Values estimated by a neural network for materials that may not exist (not first-principles results).

Gd8CdGa7O24 in P2_1/c was studied in ML-DFT (r2SCAN), where its compression modulus equals 186 GPa.